Surrogate-model predictions:

When a Pm-3m strontium zirconate (100)/Fm-3m calcium sulfide (100) stack is calculated with ML-r2SCAN+rVV10 with HSE06 band edges, the VBM of the film relative to the substrate is -1.55 eV. We ran ML-r2SCAN+rVV10 with HSE06 band edges on I41/amd ZrSiO4(100) on Fd-3m C(100), fit 2 and found that its VBM of the film relative to the substrate is -3.34 eV. We ran ML-r2SCAN+rVV10 with HSE06 band edges on a Fm-3m calcium fluoride (110)/I-42m Cu2CdSnTe4(001) stack and found that its VBM of the film relative to the substrate is -4.89 eV. When a C2/m alumina(100)/R-3m Bi2GeTe4(0001) stack is calculated with ML-r2SCAN+rVV10 with HSE06 band edges, the VBM of the film relative to the substrate is -2.75 eV. When a Cm AlGa3N4(010) [wurtzite (11-20)]/Fd-3m carbon(100) stack, fit 3 is calculated with ML-r2SCAN+rVV10 with HSE06 band edges, the VBM of the film relative to the substrate is -1.63 eV. When a Pbam lead zirconate (001)/Fd-3m germanium(110) stack, fit 3 is calculated with ML-r2SCAN+rVV10 with HSE06 band edges, the VBM of the film relative to the substrate is -2.62 eV. We ran ML-r2SCAN+rVV10 with HSE06 band edges on I4/m CsAgO(110) on Pmc21 AlInN2(100) [wurtzite (11-20)] and found that its VBM of the film relative to the substrate is -0.94 eV. We ran ML-r2SCAN+rVV10 with HSE06 band edges on Fm-3m Ar(111) on I-4 ZnGa2Te4(100) and found that its VBM of the film relative to the substrate is -5.26 eV. When a P-3m1 magnesium chloride (0001)/P4/nmm lanthanum copper oxysulfide (102) stack is calculated with ML-r2SCAN+rVV10 with HSE06 band edges, the VBM of the film relative to the substrate is -4.79 eV. We ran ML-r2SCAN+rVV10 with HSE06 band edges on a F-43m beryllium sulfide (110)/I41/a strontium tungstate (112) stack, fit 2 and found that its VBM of the film relative to the substrate is 2.33 eV. We ran ML-r2SCAN+rVV10 with HSE06 band edges on R-3m RbDyO2(10-11) on R-3m KLaO2(10-14) (remark: 4f levels left out) and found that its VBM of the film relative to the substrate is -0.74 eV. When P63/mmc SrIn2P2(0001) on Pnma ThS2(100) is calculated with ML-r2SCAN+rVV10 with HSE06 band edges, the VBM of the film relative to the substrate is 1.33 eV.